Surrogate-model predictions

Formula & Symmetry & System & Method & Result \\
\hline
wurtzite ZnO & P63mc & F_i interstitial next to an O_i interstitial & ML-predicted HSE06 & complex binding energy for total charge +1 1.44 eV \\
zinc-blende ZnTe & - & nearest-neighbor pair of P replacing a Te atom and C in place of one Zn atom & estimated HSE06 & equilibrium binding energy at the valence band's top 0.99 eV \\
quartz-type GeO2 & - & Sc_Ge-C_i complex & surrogate HSE06 & binding energy of the complex formed via Sc_Ge(-1) + C_i(+2) → Sc_Ge–C_i(+1) 2.4 eV \\
bixbyite Y2O3 & - & Sc on the Y sublattice adjacent to the B-on-Y substitution & ML-predicted HSE06 & charge-neutral pair binding energy 0.27 eV \\
c-In2O3 & - & As in place of one In atom paired with B in place of one In atom & estimated HSE06 & binding energy (positive if they attract) (Fermi level at the host's own trapped hole's level) 0.06 eV \\
polar orthorhombic HfO2 & - & La_Hf-F_i complex & estimated HSE06 & binding energy (positive if they attract) (La_Hf(0) + F_i(0) → La_Hf–F_i(0)) 1.44 eV \\
wurtzite AlN & P63mc & substitutional Sb on the Al site next to a single H interstitial & estimated HSE06 & fixed-charge binding energy for Sb_Al(+2) + H_i(-1) → Sb_Al–H_i(+1) 1.99 eV \\
zinc-blende GaSb & - & Zn on Ga's site next to interstitial Ni & ML-estimated HSE06 & binding energy (positive if they attract) (Zn_Ga(-1) + Ni_i(0) + h⁺ → Zn_Ga–Ni_i(0)) 0.25 eV \\
wurtzite GaN & - & substitutional Si on the Ga site directly beside a single Cu atom replacing Ga & ML-estimated HSE06 & binding energy (positive if they attract) (Cu_Ga(-1) + Si_Ga(+1) → Cu_Ga–Si_Ga(0)) 0.63 eV \\
diamond-cubic Ge & Fd-3m & nearest-neighbour configuration of the Cu_i defect and the B_Ge substitutional defect & ML-HSE06 & binding energy (positive if they attract) (Fermi level at the valence band's top) 0.39 eV \\
crystalline InGaZnO4, with Ga and Zn ordered in rows & - & Hf_Zn substitutional defect and a single Na atom replacing Zn on neighbouring sites & surrogate HSE06 & binding energy at E_F = the valence band's top 0.29 eV \\
h-BN & - & indium in place of one boron atom next to a sodium interstitial & estimated HSE06 & binding energy, neutral complex from neutral partners 1.93 eV \\